Neural-network predictions for possibly hypothetical materials (not calculations):

amorphous Si0.62Y0.38O0.924N0.591
functional: an ML model of a learned potential
density ρ: 3.80 g/cm³